Machine-learning estimates, not calculations

Within surrogate HSE06, S substituting for O immediately neighbouring the V_O defect in monoclinic ZrO2 is found to have a binding energy (positive if they attract) (S_O(+6) + v_O(+2) → S_O–v_O(+8)) of -1.49 eV.

A nearest-neighbor pair of a fluorine interstitial and a carbon vacancy in 4H-SiC was studied in ML-estimated HSE06 (remark: shallow levels aren't counted), where its energy of the 0/-1 transition above the valence band top equals 2.34 eV.

Within surrogate HSE06, one Ta atom in place of a host In atom next to Hf substituting for Zn in InGaZnO4 (P2/m) (an ordered alloy) is found to have a binding energy (positive if they attract) (Fermi level at the conduction band's bottom) of -0.82 eV.

Within ML-predicted HSE06, H at an interstitial site paired with the Fe interstitial at nearest-neighbour distance in polar orthorhombic HfO2 (remark: shallow levels aren't counted) is found to have a transition level below conduction band (+1/-1) of 2.07 eV.

The nearest-neighbour configuration of the Si_Al substitutional defect and K at an interstitial site in corundum (Al2O3) was studied in estimated HSE06, where its binding energy (positive if they attract) (Fermi level at the conduction band's bottom) equals 1.78 eV.

Within surrogate HSE06, one As atom in place of a host O atom adjacent to a vacant Be site in wurtzite BeO (P63mc) is found to have an energy gain upon As_O(+2) + v_Be(0) → As_O–v_Be(+2) of 6.25 eV.

The 1NN complex of C at a site normally held by Ga with the F_i defect in cubic GaAs was studied in estimated HSE06, where its binding energy for E_F pinned at the valence band's top equals 0.37 eV.

A single Na atom replacing Mg adjacent to Be at an interstitial site in MgO (Fm-3m) was studied in ML-HSE06 (remark: shallow levels aren't counted), where its transition level below conduction band (+1/-1) equals 0.65 eV.

La on the Hf sublattice adjacent to As at a site normally held by Hf in Hf0.5Zr0.5O2 in hafnia's polar orthorhombic form, with Hf and Zr in alternate (001) planes was studied in ML-estimated HSE06 (remark: shallow levels aren't counted), where its transition level above valence band (+1/0) equals 0.72 eV.

Within ML-HSE06, the nearest-neighbour configuration of Ti substituting for Ge and substitutional Zr on the Ge site in rutile GeO2 (P42/mnm) is found to have a reaction energy gain for Ti_Ge(0) + Zr_Ge(0) → Ti_Ge–Zr_Ge(0) of 0.09 eV.

Ni_i(+1) in GaN (wurtzite) was studied in surrogate r2SCAN, where its migration enthalpy equals 0.82 eV.

Within estimated HSE06, a single Br atom replacing O immediately neighbouring substitutional N on the O site in monoclinic Ga2O3 is found to have a reaction energy gain for Br_O(+1) + N_O(-1) → Br_O–N_O(0) of 0.6 eV.

Within surrogate HSE06, phosphorus substituting for indium beside chlorine replacing an oxygen atom in bixbyite In2O3 is found to have a binding energy with pair and constituents neutral of 0.73 eV.

The N interstitial and the Cl_P substitutional defect side by side in zinc-blende InP was studied in ML-predicted HSE06, where its Fermi-level-dependent binding energy at the conduction band's bottom equals 0.99 eV.

Within ML-HSE06, a nearest-neighbor pair of tungsten in place of one aluminum atom and arsenic in place of one aluminum atom in wurtzite AlN (P63mc) is found to have a E_B (neutral) of 0.83 eV.

A nearest-neighbor pair of an iron atom at an interstitial site and a missing oxygen atom in B4 ZnO was studied in ML-HSE06, where its binding energy for E_F pinned at mid-gap equals 0.08 eV.